Rough figures, taken from calculations and perturbed at random.

Result for the zinc–zinc complex (Zn$_{Cu}$–Zn$_{Cu}$) in cubic cuprous oxide (#224), approximate DFT-HSE06 level, complex binding energy for neutral defects (positive if bound): about 0.9 eV.
In this work, the transition level ε(−1/−2) measured from the VBM for the oxygen–hafnium complex (O$_{i}$–Hf$_{Al}$) in α-alumina (remark: the host may rearrange around Hf_Al–O_i(-2)) at the approximate PBE0 level is about 7.8 eV.
The approximate DFT-HSE06 transition level ε(0/−1) measured down from the CBM for the boron–boron complex (B$_{Si}$–B$_{Si}$) in 4H-silicon carbide (#186) is about 2.36 eV.
Checked the approximate r²SCAN+rVV10 with HSE06 band edges VBO (As$_{2}$Te$_{3}$ − ZnF$_{2}$) for C2/m As2Te3(001) on P42/mnm ZnF2(100) and got 4.95 eV.
The approximate DFT-r2SCAN result for the E$_{m}$ in the (1 0 0) plane (upper bound) of interstitial tantalum diffusion in β-gallium oxide (triply positive) (remark: In r2SCAN a form with the displaced host atom further from the guest, or the host further rearranged, lies up to 0.5 eV below the lowest compact form) is 1.94 eV.
Question: For HfSe2 on ZrS2, what is the CBO (HfSe$_{2}$ − ZrS$_{2}$) in approximate r²SCAN+rVV10 with HSE06 band edges? Answer: 0.2 eV.
With the approximate r²SCAN (VASP, relaxed, k points: 4) functional, the electron SBH shift for C for Si in plane 2 (site 1, with 2 Ge and 2 Si as neighbours) at a contact of amorphous Ti0.50(Si,Ge)0.50 on Si0.5Ge0.5, sample 17 works out to -0.06 eV.
For the As-for-Si substitution at plane 4, site 1 (4-fold coordinated by Si) in a-Ti$_{0.33}$Si$_{0.67}$-on-Si contact sample 4, approximate r²SCAN (VASP, relaxed) gives the segregation energy with respect to a bulk site as about -0.54 eV.
